# A fitted model's guesses for possibly hypothetical materials (not simulated directly)

ML-r2SCAN+rVV10 run on amorphous yttrium-silicon (90 at.% Y and 10 at.% Si) (remark: a learned potential made the glass) finished: density = 4.50 g/cm³
ML-r2SCAN+rVV10 run on amorphous Sn63Te37 oxide (remark: a learned potential made the glass) finished: density = 6.04 g/cm³
ML-r2SCAN+rVV10 run on amorphous La50Cu27Ni23 oxide (remark: a learned potential made the glass) finished: density = 6.18 g/cm³
ML-r2SCAN+rVV10 run on amorphous Ta56Ga39Se5 oxide (remark: a learned potential made the glass) finished: density = 6.53 g/cm³
ML-r2SCAN+rVV10 run on amorphous Co44Zn44Zr12 oxide (remark: a learned potential made the glass) finished: density = 5.60 g/cm³
ML-r2SCAN+rVV10 run on amorphous Mg–Ge–As (17 at.% Mg, 50 at.% Ge and 33 at.% As) (remark: a learned potential made the glass) finished: density = 4.71 g/cm³
ML-r2SCAN+rVV10 run on amorphous Ge0.55Al0.45Ox (remark: a learned potential made the glass) finished: density = 3.80 g/cm³
ML-r2SCAN+rVV10 run on amorphous In–As–Te–Se (16 at.% In, 25 at.% As, 12 at.% Te and 47 at.% Se) (remark: a learned potential made the glass) finished: density = 5.06 g/cm³
ML-r2SCAN+rVV10 run on amorphous Si0.74Lu0.26Ox (remark: a learned potential made the glass) finished: density = 3.91 g/cm³
ML-r2SCAN+rVV10 run on amorphous Si-Ca-B-O-N (cation ratio Si:Ca:B = 79:13:8, N/(N+O) = 0.35) (remark: a learned potential made the glass) finished: density = 2.60 g/cm³
ML-r2SCAN+rVV10 run on amorphous Hf-P-O-N (cation ratio Hf:P = 77:23, N/(N+O) = 0.46) (remark: a learned potential made the glass) finished: density = 8.42 g/cm³
ML-r2SCAN+rVV10 run on amorphous Y59Ta41 oxynitride with 13% N (remark: a learned potential made the glass) finished: density = 6.74 g/cm³
ML-r2SCAN+rVV10 run on amorphous Ta64Nb18La18 oxide (remark: a learned potential made the glass) finished: density = 6.84 g/cm³
ML-r2SCAN+rVV10 run on amorphous Si0.42Ti0.35Ba0.23Ox (remark: a learned potential made the glass) finished: density = 3.65 g/cm³
ML-r2SCAN meta-GGA run on amorphous Fe–Hf–Ni (71 at.% Fe, 16 at.% Hf and 13 at.% Ni) (remark: a learned potential made the glass) finished: density = 9.54 g/cm³
ML-r2SCAN+rVV10 run on amorphous Si95Fe5 oxynitride with 85% N (remark: a learned potential made the glass) finished: density = 3.09 g/cm³
ML-r2SCAN+rVV10 run on amorphous Zr0.51Y0.49Ox (remark: a learned potential made the glass) finished: density = 5.35 g/cm³
ML-r2SCAN+rVV10 run on amorphous Al73Si23La4 oxynitride with 54% N (remark: a learned potential made the glass) finished: density = 3.29 g/cm³
ML-r2SCAN+rVV10 run on amorphous Si0.74Al0.17Ca0.09Ox (remark: a learned potential made the glass) finished: density = 2.40 g/cm³
ML-r2SCAN+rVV10 run on amorphous Sn–Ge–Si–Se (16 at.% Sn, 43 at.% Ge, 17 at.% Si and 24 at.% Se) (remark: a learned potential made the glass) finished: density = 4.95 g/cm³
ML-r2SCAN+rVV10 run on amorphous Ge–S (79 at.% Ge and 21 at.% S) (remark: a learned potential made the glass) finished: density = 4.66 g/cm³
ML-r2SCAN+rVV10 run on amorphous Ge-Ti-O-N (cation ratio Ge:Ti = 66:34, N/(N+O) = 0.5) (remark: a learned potential made the glass) finished: density = 4.43 g/cm³
ML-r2SCAN+rVV10 run on amorphous O50La39Ba11 oxynitride with 23% N (remark: a learned potential made the glass) finished: density = 5.73 g/cm³
ML-r2SCAN+rVV10 run on amorphous GeZnOx (Ge:Zn = 88:12) (remark: a learned potential made the glass) finished: density = 3.86 g/cm³
ML-r2SCAN+rVV10 run on amorphous Ti0.41Al0.3Hf0.29Ox (remark: a learned potential made the glass) finished: density = 5.59 g/cm³
ML-r2SCAN+rVV10 run on amorphous Ge–As–Sb–Se (12 at.% Ge, 5 at.% As, 30 at.% Sb and 53 at.% Se) (remark: a learned potential made the glass) finished: density = 5.01 g/cm³
ML-r2SCAN+rVV10 run on amorphous LaPbOx (La:Pb = 80:20) (remark: a learned potential made the glass) finished: density = 6.63 g/cm³
ML-r2SCAN+rVV10 run on amorphous Nb0.75Ti0.16Pb0.09Ox (remark: a learned potential made the glass) finished: density = 4.58 g/cm³
ML-r2SCAN+rVV10 run on amorphous Ta47Ni27Ti17Nb9 oxide (remark: a learned potential made the glass) finished: density = 6.51 g/cm³
ML-r2SCAN+rVV10 run on amorphous In72Al21Li7 oxide (remark: a learned potential made the glass) finished: density = 6.02 g/cm³
ML-r2SCAN+rVV10 run on amorphous Mg0.54Ta0.2Al0.17Zr0.09Ox (remark: a learned potential made the glass) finished: density = 4.93 g/cm³
ML-r2SCAN+rVV10 run on amorphous Si0.75B0.17Sr0.08Ox (remark: a learned potential made the glass) finished: density = 2.37 g/cm³